Estimates, from a fitted model

# ML-estimated band gap [electron volts]; ML-estimated static permittivity; ML-estimated high-frequency dielectric constant; ML-estimated enthalpy of formation [eV/at.]
Er$_2$(CrO$_4$)$_3$ 2.39, 8.9, 3.89, -2.42
Tb$_3$Si$_2$S$_8$Br 2.89, 12.9, 5.7, -1.69
BiSbTe2O 0.42, 132, 26.4, -0.51
Sr2Mg(OH)6 6.02, 9.5, 2.70, -1.97
KSb(SeCl$_4$)$_2$ 2.42, 7.4, 3.67, -0.90
SiGeS$_3$ 2.71, 9.4, 5.9, -0.60
Ge$_2$Bi$_2$O$_2$Se$_3$ 0.93, 77, 14.7, -0.78
LiOSCl (R3m) 3.82, 5.2, 2.84, -1.41
LiMnI$_3$O$_9$ 3.33, 9.6, 3.87, -0.88
Cs3Au2I9 1.16, 9.0, 7.5, -0.81
CoI$_3$ 1.85, 6.5, 6.2, -0.26
H$_4$Pb$_3$Mn$_4$F$_4$O$_4$ 2.51, 16.7, 4.21, -1.66
P$_4$Pb$_{0.99}$Ba$_{0.01}$O$_{11}$ 5.31, 11.6, 2.91, -2.25
KBi3(ClS2)2 1.57, 40.2, 7.8, -0.79
NaCr$_2$YO$_8$ (I-4) 2.57, 10.3, 4.29, -2.31
KGeBrCl$_2$ 3.37, 9.7, 3.34, -1.38
BaH$_4$N$_2$ (I4$_1$/amd) 3.69, 8.5, 2.90, -0.55
Cs0.99Na0.01F 9.82, 8.0, 2.17, -2.87
BaCo$_{0.7}$Cu$_{0.3}$SF 1.38, 13.8, 5.01, -2.25
ZrS$_{1.84}$Te$_{0.16}$ 1.14, 33.5, 8.6, -1.71
Ag$_2$Br$_{10}$Ga$_2$Sr 3.60, 6.7, 3.44, -1.18
Ba$_3$La$_2$(PS$_4$)$_4$ 3.57, 10.5, 4.92, -1.43
Ca$_2$Ti$_2$Al$_2$O$_9$ 3.61, 36.4, 4.02, -3.41
BaLaOP 1.48, 26.0, 6.7, -2.42
ZnS$_{0.97}$Se$_{0.03}$ 3.55, 8.4, 5.2, -1.05
Sr$_{3.8}$Ce$_{0.2}$Sb$_3$ 0.82, 20.5, 9.7, -1.16
WS$_{1.92}$Se$_{0.08}$ 2.04, 11.1, 11.2, -0.88
Ag0.75Na0.25AlTe2 1.96, 9.8, 7.0, -0.53
Sr$_{0.96}$Cd$_{0.04}$O 5.30, 14.7, 3.51, -3.00
KAu(ClO$_3$)$_4$ 3.14, 5.3, 2.96, -0.28
In0.79Ga0.21As0.56Sb0.44 0.28, 15.7, 13.4, -0.22
GaSb$_{0.11}$As$_{0.89}$ 1.10, 13.6, 11.6, -0.38